A fitted model's guesses

1. crystalline V₃NbN₄/amorphous HfO₂: ML-r2SCAN (remark: a learned potential made the glass; this method failed a lab check) effective work function 3.88 eV
2. (111)-oriented SrNiO₂ surface in Pmmn: ML-r2SCAN ionization energy 3.31 eV
3. Cu₃Ge(100) (Pmmn) on top of KF(100) (Fm3̄m): ML-r²SCAN+rVV10 with HSE06 band edges (remark: this method failed a lab check) electron barrier 3.84 eV
4. Cr₂TiSe₄ in C2/m: ML-HSE06 predicted band gap 0.48 eV
5. Y₆Ge₃SeS₂ in C2/m, neutral Ge vacancy (VGe), Ge-rich growth conditions: ML-r2SCAN formation energy 2.08 eV
6. KB₃S₅ in P2₁/c: ML-r2SCAN formation energy -0.74 eV per atom
7. C₁₂H₁₂O₆P₂ in P2₁/c: ML-r²SCAN+rVV10 formation energy -0.54 eV per atom
8. amorphous DyLuO₃ gate dielectric on single-layer MoS₂: ML-r²SCAN with hybrid band edges (remark: a learned potential made the glass; this method failed a lab check; 4f levels left out) electron barrier 3.32 eV
9. MoGaPt in Fdd2, (111) surface: ML-r2SCAN surface energy 1.85 J/m²
10. La₂Sb₅Pd₉O₇ in Im3̄: ML-r²SCAN+rVV10 shear modulus 32.2 GPa
11. amorphous SiO2/HfO2 with an oxide layer of Rb: ML-r2SCAN (remark: a learned potential made the glass; this method failed a lab check; the HfO2 is largely crystalline) threshold shift -2.192 V
12. amorphous Mg70Si30 oxide: ML-r²SCAN+rVV10 (remark: a learned potential made the glass) formation energy -2.99 eV/atom
13. Ir(111) on BaSO₄(100) (baryte type): ML-r²SCAN+rVV10 with HSE06 band edges electron barrier 3.94 eV
14. In2AsP in R3m, C on As's site: ML-HSE06 (remark: further charges may be stable) transition level above valence band (0/-1) 0.03 eV
15. Sc impurity in Al at T = 550 K: ML-r2SCAN free energy of segregation to grain boundaries -0.38 eV
16. K2NaEr2P10HO30 in P21/c: ML-r2SCAN electronic permittivity by r2SCAN 2.44
17. Zn0.3125Cd0.6875Se/In0.5625Al0.25Ga0.1875As on Zn0.625Cd0.375Se(001): ML-HSE06 + SOC (remark: this method failed a lab check) electron barrier from the first layer into the second 0.18 eV
18. AlAs/Sn on Si0.9375Ge0.0625(001): ML-HSE06 + SOC (remark: this method failed a lab check) electron barrier from the first layer into the second 0.04 eV
19. HgHf2Zr3Ta2O16 in P-1: ML-r²SCAN and HSE06 static dielectric constant 27.4
20. BeGeMoO₆ in P4₂nm: ML-HSE06 predicted band gap 2.36 eV
21. Nb₅SiB₂ T2 phase, neutral B vacancy (VB), B-rich growth conditions: ML-r2SCAN formation energy 3.30 eV
22. Pd₇Al in Fm3̄m: ML-r2SCAN bulk modulus 185 GPa
23. Os(0001) on Zr-terminated SrZrO₃(010) (orthorhombic perovskite type): ML-r²SCAN+rVV10 (remark: this method failed a lab check) work of separation 1.61 J/m²
24. FrIn(SH)₄ in I4̄: ML-HSE06 predicted band gap 4.01 eV